| Crystal | Space group | Case | Theory | Remark | Result |
|---|---|---|---|---|---|
| monoclinic Ga4Te3SeO12F4 (100) | P21/c, monoclinic | from the bulk band edges | ML-r2SCAN+U | - | ionization potential 8.07 eV |
| orthorhombic In3Ge2 (110) | Cmcm, orthorhombic | - | ML-r2SCAN meta-GGA | - | work function 4.16 eV |
| monoclinic SrOF2 | P2, monoclinic | - | ML-r2SCAN+U | - | estimated band gap 3.27 eV |
| AgNbN2 | R-3m | (01-12) surface | ML-r2SCAN meta-GGA | - | ionization potential 5.31 eV |
| glassy hafnium silicon tantalum oxynitride (Si/(Hf+Si+Ta) = 0.2, Ta/(Hf+Si+Ta) = 0.15, N/(N+O) = 0.5) | - | - | ML-r2SCAN+rVV10 | a learned potential made the glass | Young's modulus 157 GPa |
| Ir(100)/single-layer SnS junction | - | - | ML-r2SCAN+rVV10 | - | unrelaxed work of separation 2.86 J/m² |
| cubic GaAg4Mg | F-43m, cubic | - | ML-r2SCAN meta-GGA | - | resistivity at 300 K 16.1 μΩ cm |
| monoclinic AsP3 | P21/m, monoclinic | - | ML-r2SCAN meta-GGA | - | shear modulus 20.2 GPa |
| triclinic Pd15Ag2Zn3YBa3 | P1, triclinic | - | ML-r2SCAN meta-GGA | - | shear modulus 32.5 GPa |
| Cu(001) bonded to Al-terminated AlB2(10−14) | - | - | ML-r2SCAN+rVV10 | this method failed a lab check | work of separation 2.85 J/m² |
| LaPt2/SiGe(110) | - | - | ML-r2SCAN with HSE06 band edges | this method failed a lab check | electron barrier 0.73 eV |
| amorphous Si21As12Se67 | - | - | ML-HSE06 hybrid DFT | a learned potential made the glass | estimated gap without tail states 2.69 eV |